Au2RuAs5 in I4/mmm was studied in ML-r²SCAN, where its 33 component of the elastic stiffness tensor in Voigt notation equals 207 GPa.
Within ML-r2SCAN+rVV10, AuBi7Hg12 in P2/c is found to have a 33 component of the elastic stiffness tensor in Voigt notation of 53 GPa.
V2MnTeO7 in P-1 was studied in ML-r2SCAN+U, where its 33 component of the elastic stiffness tensor in Voigt notation equals 101 GPa.
Within ML-r²SCAN, TmMn6Ga2Pd4 in P6/mmm is found to have a 33 component of the elastic stiffness tensor in Voigt notation of 195 GPa.
ZnPdMg in Cmcm was studied in ML-r²SCAN, where its 33 component of the elastic stiffness tensor in Voigt notation equals 151 GPa.
Nd4Cu6Ge5Br5 in P63mc was studied in ML-r²SCAN, where its 33 component of the elastic stiffness tensor in Voigt notation equals 67 GPa.
Within ML-r2SCAN+U, Mn2CrV3Al6O24 in P1 is found to have a 33 component of the elastic stiffness tensor in Voigt notation of 272 GPa.
AuLa in Pnma was studied in ML-r²SCAN, where its 33 component of the elastic stiffness tensor in Voigt notation equals 95 GPa.
InMg2AgSe4 in I-42m was studied in ML-r2SCAN+rVV10 and r2SCAN, where its 33 component of the elastic stiffness tensor in Voigt notation equals 62 GPa.
Within ML-r2SCAN+rVV10, CuGe2Sb2 in P3m1 is found to have a 33 component of the elastic stiffness tensor in Voigt notation of 72 GPa.
Within ML-r²SCAN, Rh2Pd5Fe3Sc5 in Pnma is found to have a 33 component of the elastic stiffness tensor in Voigt notation of 199 GPa.
VNb2N in I4_1md was studied in ML-r²SCAN, where its 33 component of the elastic stiffness tensor in Voigt notation equals 408 GPa.
Within ML-r²SCAN, LaAg5Al7 in Imm2 is found to have a 33 component of the elastic stiffness tensor in Voigt notation of 178 GPa.
Within ML-r²SCAN, Y5CSe4 in I4/mmm is found to have a 33 component of the elastic stiffness tensor in Voigt notation of 193 GPa.
LaPO in Cmcm was studied in ML-r²SCAN, where its 33 component of the elastic stiffness tensor in Voigt notation equals 159 GPa.
Within ML-r2SCAN+rVV10, C6H8Cl2N4O2 in P2_1/c is found to have a 33 component of the elastic stiffness tensor in Voigt notation of 35 GPa.
Within ML-r²SCAN, Ag3PtSe2 in R32 is found to have a 33 component of the elastic stiffness tensor in Voigt notation of 108 GPa.
MoPt2Ga3 in Pmc21 was studied in ML-r²SCAN, where its 33 component of the elastic stiffness tensor in Voigt notation equals 265 GPa.
Ta4SiN2P in P-6m2 was studied in ML-r²SCAN, where its 33 component of the elastic stiffness tensor in Voigt notation equals 392 GPa.
SrYAgSe3 in C2/m was studied in ML-r2SCAN+rVV10, where its 33 component of the elastic stiffness tensor in Voigt notation equals 90 GPa.
Sc5In2Si2 in Cmce was studied in ML-r²SCAN, where its 33 component of the elastic stiffness tensor in Voigt notation equals 125 GPa.
Ir15Co3V4Ti8 in P-6m2 was studied in ML-r²SCAN, where its 33 component of the elastic stiffness tensor in Voigt notation equals 444 GPa.
Within ML-r²SCAN, Sr3(BTe3)2 in Pnnm is found to have a 33 component of the elastic stiffness tensor in Voigt notation of 47 GPa.
ZnIr2Pd in P4/mmm was studied in ML-r²SCAN, where its 33 component of the elastic stiffness tensor in Voigt notation equals 317 GPa.